* In (101)/Zr-terminated orthorhombic perovskite-structured SrZrO3 (101) interface: ML-r2SCAN+rVV10 with HSE06 band edges n-type Schottky barrier height 1.62 eV